amorphous Ge40As5Te55 was studied in ML-r²SCAN+D3 (remark: a learned potential made the glass), where its ΔE_form equals 0.07 eV atom⁻¹.
Nb₂AlC(0001) on a Ga₂AsP(001) [zincblende (100)] substrate was studied in ML-r²SCAN+rVV10 with HSE06 band edges (remark: this method failed a lab check), where its n-type SBH equals 1.02 eV.
a-AgTeS (atomic ratio Ag:Te:S = 5:89:6) was studied in ML-r²SCAN with HSE06's shift (remark: a learned potential made the glass; this method failed a lab check), where its estimated Tauc gap equals 0.37 eV.
the junction between Cd₀.₅Mg₀.₅S₀.₉₃₇₅Se₀.₀₆₂₅ and In₀.₀₆₂₅Al₀.₉₃₇₅As, pseudomorphic on GaAs(110) was studied in ML-HSE06+SOC (remark: this method failed a lab check), where its hole barrier from the first layer into the second layer equals -1.52 eV.
Within ML-r2SCAN, a neutral N vacancy in beryllium lanthanum nitride Be₉La₂N₈ [P6₃/mmc] (N-rich) is found to have a formation enthalpy of 3.57 eV.
a-Al₁₅.₉Ba₁₄.₃Hf₁₀.₆O₅₉.₃ was studied in ML-r2SCAN (remark: a learned potential made the glass), where its DC dielectric constant equals 12.6.
Cu₂GeSe₃ [Cc] (300 K) was studied in ML-r2SCAN, where its kL (no isotope scattering) equals 4.5 W m⁻¹ K⁻¹.
Within ML-r2SCAN, a crystalline V₃Ru/amorphous HfO₂ stack (remark: a learned potential made the glass) is found to have an unrelaxed Wad of 3.28 J/m².
Hf₂P₃W₃O₁₆ [Cmcm] (300 K) was studied in ML-r²SCAN+U, where its kL (no isotope scattering) equals 9.1 W m⁻¹ K⁻¹.
Hf8Ti4RuN3 [P-62m] was studied in ML-r2SCAN, where its G equals 78 GPa.
La3Sn7 on InP(001) was studied in ML-r2SCAN, where its interfacial energy equals -0.11 J/m².
Within ML-r2SCAN, TiAg₆In₂ intermetallic [P4/mmm] is found to have an estimated Eg of 0.00 eV.
Within ML-r2SCAN, a neutral C vacancy in hafnium zirconium carbide HfZr₂C₃ [Immm] (C-rich) is found to have a formation enthalpy of 1.03 eV.
Within ML-r2SCAN, the tin phosphide Sn₃P₄ [R-3] is found to have a G of 31.3 GPa.
amorphous B54Al24Si17Y5 oxide was studied in ML-r²SCAN+rVV10 (remark: a learned potential made the glass), where its ρ equals 2.37 g/cm^3.
Within ML-r2SCAN, a single N ↔ O site swap in PdN₆O₁₄ [P2₁/c] (charge: 0) is found to have an E_f (close antisite pair) of 3.40 eV.
Within ML-PBEsol+SOC, Ni2InTe [Pbcm] is found to have a resistivity ρ at 300 K of 22.3 μΩ cm.
Within ML-r2SCAN, the indium aluminum bismuth phosphide In₁₇Al₁₈BiP₃₆ [Pm] is found to have an E_f of -0.50 eV atom⁻¹.
Within ML-r²SCAN with HSE06 band edges, ScPt3 on GaN(000-1) (remark: this method failed a lab check) is found to have an n-type SBH of 0.62 eV.
Within ML-r2SCAN, a SrY/amorphous HfO₂ stack (remark: a learned potential made the glass) is found to have an unrelaxed Wad of 2.97 J/m².
Ag(100)/CdP₂(100) was studied in ML-r²SCAN+rVV10 (remark: this method failed a lab check), where its work per unit area to separate the interface into two free surfaces equals 1.13 J/m².
Within ML-r²SCAN+rVV10, Cu₂BeSnTeSe₃ [Cm] (remark: without LO-TO splitting) is found to have a highest phonon wavenumber at q = 0 (without LO–TO splitting) of 478 1/cm.
Tb₄In₆Ge₇B₈ [Cmmm] was studied in ML-r2SCAN, where its unscreened plasma frequency equals 3.56 eV.
the nickel molybdenum oxide Ni₅Mo₇O₂₆ [P2] was studied in ML-r²SCAN+U, where its G equals 53 GPa.
Tl3TaSe4 [I-43m] was studied in ML-HSE06, where its ion-clamped dielectric constant equals 6.98.
LaNi₄Al₃ intermetallic [P4/mmm] was studied in ML-r2SCAN, where its unscreened plasma frequency equals 4.79 eV.
Within ML-r2SCAN, amorphous Fe40Co28B32 (remark: a learned potential made the glass) is found to have a per-atom formation energy of -0.04 eV atom⁻¹.
Within ML-r2SCAN, Na₇ScSn₇Se₉S₃ [R-3] is found to have a CBM effective mass of 0.57 m₀.
Within ML-r²SCAN with HSE06 band edges, a Cl-on-S substitution in Cu₂CdGeS₄ [Pmn2₁] (at the chemical potential limit most favorable to the defect) (remark: further charges may be stable) is found to have a defect formation energy E^f for a mid-gap Fermi level of 1.00 eV.
Within ML-r2SCAN, the (11-21) facet of titanium oxide Ti₃O [P6₂22] is found to have an E_vac − EF of 3.78 eV.
Within ML-PBE0, the potassium zirconium oxide K₄ZrO₄ [P-1] is found to have an E_f of -2.12 eV atom⁻¹.
Te(10-10)/LaRu₂(111) was studied in ML-r²SCAN+rVV10 (remark: this method failed a lab check), where its work per unit area to separate the interface into two free surfaces equals 2.48 J/m².